# Output of a DFT surrogate for known or invented materials

amorphous C90Sc10 oxide; ML-r2SCAN+rVV10 (remark: a learned potential made the glass); formation energy E_f -2.30 eV atom⁻¹
amorphous Ge0.91B0.09O1.471N0.323; ML-r2SCAN+rVV10 (remark: a learned potential made the glass); formation energy E_f -1.49 eV atom⁻¹
amorphous B0.69Mg0.31O1.153N0.128; ML-r2SCAN+rVV10 (remark: a learned potential made the glass); formation energy E_f -2.48 eV atom⁻¹
amorphous In59W41 oxide; ML-r2SCAN+rVV10 (remark: a learned potential made the glass); formation energy E_f -2.04 eV atom⁻¹